Surrogate-model predictions

{"compound": "zinc-blende InP", "space_group": "F-43m", "system": "oxygen substituting for phosphorus paired with a Cu_i interstitial", "method": "estimated HSE06", "binding energy of the 0 complex [eV]": 0.67}
{"compound": "β-Ga2O3", "system": "Ge on Ga's site next to interstitial Cl", "method": "surrogate HSE06", "binding energy (positive if they attract) (between neutral defects) [eV]": 1.09}
{"compound": "θ-Al2O3", "system": "Ni_i defect adjacent to a single As atom replacing O", "method": "surrogate HSE06", "binding energy when E_F lies at mid-gap [eV]": 1.37}
{"compound": "silicon", "system": "Co interstitial paired with a Na atom at an interstitial site", "method": "ML-estimated HSE06", "binding energy when E_F lies at the conduction band's bottom [eV]": 0.23}
{"compound": "wurtzite GaN", "system": "single Sc atom replacing Ga with Hf substituting for Ga as its nearest neighbour", "method": "ML-predicted HSE06", "binding energy (positive if they attract) (Fermi level at mid-gap) [eV]": 0.1}
{"compound": "4H-SiC", "system": "Se occupying one Si site and the Sn_Si substitutional defect side by side", "method": "estimated HSE06", "remark": "shallow levels aren't counted", "thermodynamic +1/0 level above the valence band [eV]": 2.15}
{"compound": "cubic Sc2O3", "space_group": "Ia-3", "system": "As on Sc's site next to interstitial H", "method": "estimated HSE06", "binding energy of the -1 complex [eV]": 1.02}
{"compound": "β-Si3N4", "space_group": "P63/m", "system": "complex of Al at a site normally held by Si and Sn on the Si sublattice at nearest-neighbour separation", "method": "ML-estimated HSE06", "energy released by the reaction Al_Si(-1) + Sn_Si(0) → Al_Si–Sn_Si(-1) [eV]": -0.09}